YNiP2 [Fmm2, orthorhombic] was studied in ML-r2SCAN, where its plasma frequency equals 3.34 eV. MgZn3Si3As6S [R3] was studied in ML-r2SCANh (remark: without LO-TO splitting), where its maximum zone-center phonon frequency (no LO-TO splitting) equals 432 cm⁻¹. Within ML-r2SCAN, the (31-1) surface of In3Te2 [C2/m] is found to have a WF of 4.25 eV. a-Hf0.75Lu0.14Ge0.11O1.93 was studied in ML-r2SCAN+rVV10 (remark: a learned potential made the glass), where its formation energy E_f equals -3.53 eV atom⁻¹.